Surrogate-model predictions

monoclinic hafnia, substitutional Li impurity at the Hf site complexed with a substitutional C impurity at the Hf site (Li_Hf–C_Hf); ML-hybrid DFT (HSE06) (remark: shallow levels aren't counted); (+/0) donor level above the valence band: 0.76 eV